Values estimated by a neural network for materials that may not exist.

[ML-r²SCAN] Th2AsON (P3m1), N and As on each other's sites, charge: 0: energy to exchange two nearby atoms = 2.60 eV
[ML-r²SCAN] HfSn3O5 (Pca21), O and Sn on each other's sites, charge: 0: energy to exchange two nearby atoms = 5.80 eV
[ML-HSE06 + spin-orbit coupling] In0.3125Ga0.6875As0.4375Sb0.5625/Cd0.25Mg0.75S0.1875Te0.8125 (substrate: Zn0.625Cd0.375Te(001)) (remark: this method failed a lab check): hole barrier from the first layer into the second = 1.16 eV
[ML-r²SCAN] monoclinic Ba8Be2GeSi5O28B4 (P2, monoclinic): electronic permittivity = 2.89
[ML-r2SCAN+rVV10] Be4(P2S6)3 (C2/m): mean lattice thermal conductivity with one isotope of each element at 300 K by the Boltzmann equation in r2SCAN = 3.05 W/(m K)
[ML-r²SCAN] interface between HfMo2 and AlGaN2(000-1): interface energy = -0.52 J/m²
[ML-r²SCAN] Hf (P63/mmc), dilute Mo solute: heat of solution from its element = 1.16 eV
[ML-r2SCAN+rVV10 with HSE06 band edges] AuAl2(111)/PdS2 monolayer junction (remark: this method failed a lab check): electron barrier = 0.65 eV
[ML-r2SCAN with HSE06's shift] amorphous La–Hf–O–N (38.5 at.% La, 2.5 at.% Hf, 52 at.% O and 7.1 at.% N) (remark: a learned potential made the glass; this method failed a lab check): predicted Tauc gap = 3.30 eV
[ML-r²SCAN] tetragonal Sn4AgZnAlMg (P4mm, tetragonal), (111) face: surface energy = 0.48 J/m2
[ML-r²SCAN] tetragonal RuTi2B2 (P4/mbm, tetragonal): plasma frequency = 3.05 eV
[ML-r²SCAN] triclinic NbMgCa5LiSO8 (P1, triclinic) (remark: without LO-TO splitting): highest zone-center phonon = 691 cm-1
[ML-r2SCAN+rVV10] amorphous Zr35Nb34Ta25Ge6 oxide (remark: a learned potential made the glass): formation energy = -3.09 eV/atom
[ML-r2SCAN with HSE06 band edges] V3Pd on 4H-SiC(000-1) (remark: this method failed a lab check): electron barrier = 1.23 eV
[ML-r2SCAN with HSE06 band edges] Ca2PbF6 (Pnma), F vacancy (remark: further charges may be stable): transition level above valence band (0/-1) = 5.57 eV
[ML-HSE06 + spin-orbit coupling] InP/In0.5Al0.5As0.5Sb0.5 (substrate: In0.125Al0.875Sb(001)) (remark: this method failed a lab check): electron barrier from the first layer into the second = 0.45 eV
[ML-HSE06] tetragonal InGa3P4 (I-42m, tetragonal), P_i (remark: further charges may be stable): transition level above valence band (0/-1) = 1.31 eV
[ML-r2SCAN+U] Gd11Y5O24 (C2): shear modulus = 61 GPa
[ML-RPBE] tetragonal Sn2Cu2Th (I4/mmm, tetragonal), (103) face: adsorption energy of H by RPBE = -0.03 eV
[ML-r²SCAN] orthorhombic Pt9Cr2Ti (Cmce, orthorhombic), (100) face: work function = 5.10 eV
[ML-r²SCAN] tetragonal GaHfCo2 (I4/mmm, tetragonal), (100) face: work function = 4.34 eV
[ML-r2SCAN+rVV10] amorphous Ba–B–Ge–O (35.8 at.% Ba, 7.4 at.% B, 3.3 at.% Ge and 53.5 at.% O) (remark: a learned potential made the glass): density = 5.24 g/cm³
[ML-r2SCAN with HSE06 band edges] orthorhombic ScGdRb2O4 (Pbcn, orthorhombic), Ca_Rb (remark: further charges may be stable): transition level above valence band (0/-1) = 4.83 eV
[ML-r²SCAN] tetragonal MgAlY2Li (P4/mmm, tetragonal): formation energy = -0.19 eV/atom